# Machine-learning estimates

* NbO2Br homobilayer: ML-r2SCAN+rVV10 (remark: this method failed a lab check) work of separation 0.25 J/m²
* glassy Nb–B (52 at.% Nb and 48 at.% B): ML-r2SCAN (remark: a learned potential made the glass) density 7.2 g/cm³
* perovskite calcium stannate: ML-r2SCAN+rVV10 predicted band gap 3.2 eV
* Mg16Al12P [R3m]: ML-r2SCAN predicted band gap 0.0 eV
* MgBeSn2As4 [I-4], antimony replacing tin (Sb(Sn)), defect formation energy minimized over growth conditions: ML-r2SCAN+rVV10 with HSE06 band edges (remark: further charges may be stable) formation energy with Fermi level in mid gap 0.8 eV
* C8H12ClBr3O [P-1]: ML-r2SCAN+rVV10 hole mass 8 m_e
* amorphous Al2O3 with a crystalline Zr3WC4 metal gate: ML-r2SCAN (remark: a learned potential made the glass; this method failed a lab check) effective work function 3.8 eV
* RbSc2TaAsTe3 [R3m]: ML-r2SCAN formation energy -1.1 eV per atom
* I4/mmm TiAl3(001) on P6/mmm ScB2(10-11): ML-r2SCAN+rVV10 (remark: this method failed a lab check) work of separation 3.2 J/m²
* La2Mn2C2N [C2/m]: ML-r2SCAN shear modulus 63 GPa
* Al3Ga [Pm-3m], (111) surface: ML-RPBE adsorption energy of OH by RPBE -0.8 eV
* Na3V5O14 [P-1]: ML-HSE06 predicted band gap 3.5 eV
* FrGdW2O8 [C2/c], (11-1) surface plane: ML-r2SCAN surface energy 0.6 J/m²
* InGe3N5 [Pc]: ML-r2SCAN electronic permittivity by r2SCAN 5.3
* CuFeTi2O6 [C2/m]: ML-r2SCAN static dielectric constant 22
* GaSe monolayer contacted by Re (10-10): ML-r2SCAN+rVV10 with HSE06 band edges (remark: this method failed a lab check) electron barrier 1.1 eV
* BaLa3Fe4O12 [Pm]: ML-r2SCAN formation energy -2.6 eV per atom
* amorphous Sr0.8Zr0.2O1.2 on top of Si: ML-r2SCAN with hybrid band edges (remark: a learned potential made the glass; this method failed a lab check) electron barrier 1.1 eV
* tungsten [Im-3m], dilute-limit Pt incorporation: ML-r2SCAN heat of solution from its element 0.9 eV
* Mg6Cu16Si7-type Hf6Ni16Ge7: ML-r2SCAN (remark: without LO-TO splitting) highest zone-center phonon frequency 316 cm⁻¹
* BeB2O4 [R-3], (10-11) surface plane, from the bulk band edges: ML-HSE06 ionization potential 9.4 eV
* NiSi3 [R-3m]: ML-r2SCAN resistivity at 300 K 10 μΩ cm
* Hf2AuZn6 [P-3m1]: ML-r2SCAN plasma frequency 4.2 eV
* Zn2HfO5 [Imm2], (010) surface, from the bulk band edges: ML-HSE06 ionization potential 7.4 eV